## Y2Zn3Ge8Pd3Ru (Pm)
ML-r²SCAN results
Poisson ratio: 0.331

## F4Fr2O2Te (C2/m)
ML-r²SCAN results
Poisson ratio: 0.321

## Al3ClMn4O12Si3 (P-43n)
ML-r²SCAN results
Poisson ratio: 0.333

## As4B9H10O10 (C2)
ML-r2SCAN+rVV10 results
Poisson ratio: 0.244

## Ba5HfS6 (C2/m)
ML-r2SCAN+rVV10 results
Poisson ratio: 0.270

## HfGaRhMg (P4mm)
ML-r²SCAN results
Poisson ratio: 0.319

## MnTeO (F-43m)
ML-r²SCAN results
Poisson ratio: 0.339

## BLaNRh (P4/nmm)
ML-r²SCAN results
Poisson ratio: 0.318

## Al3Ca15Rh2 (Fmmm)
ML-r²SCAN results
Poisson ratio: 0.271

## Mo5Ta2V2 (P-1)
ML-r²SCAN results
Poisson ratio: 0.334

## MnRhZn6 (Fm-3m)
ML-r²SCAN results
Poisson ratio: 0.309

## O5SiSrTi (R3)
ML-r²SCAN results
Poisson ratio: 0.284